Neural-network predictions for possibly hypothetical materials (not first-principles results)

According to ML-DFT-r2SCAN, holmium nickel germanide (HoNi2Ge2) in I4/mmm, no. 139 has a ħω_p of 4.98 eV. At the ML-DFT-r2SCAN level, intermetallic MgZrMnAl5 in Cmcm, no. 63 shows a ħω_p of 2.97 eV. According to ML-DFT-r2SCAN, intermetallic YGaAl2 in P4/mmm, no. 123 has a ħω_p of 6.35 eV. According to ML-DFT-r2SCAN, MnHfGe in P4/nmm has a ħω_p of 2.45 eV. At the ML-DFT-r2SCAN level, CaRhAuGa2 in P4/nmm shows a ħω_p of 4.76 eV. At the ML-DFT-r2SCAN level, intermetallic DyAuSn in P-62m, no. 189 shows a ħω_p of 1.70 eV. According to ML-DFT-r2SCAN, MoSi12Ge3 in P4/mmm, no. 123 has a ħω_p of 2.27 eV. According to ML-DFT-r2SCAN, calcium platinum aluminum phosphide (Ca2Pt7AlP3) in I-4m2, no. 119 has a ħω_p of 2.48 eV.